1. amorphous Ta–C (11 at.% Ta and 89 at.% C, mass density 2.062 g cm⁻³): ML-r2SCAN+rVV10 (remark: a learned potential made the glass) formation energy relative to the pure elements 0.43 eV/atom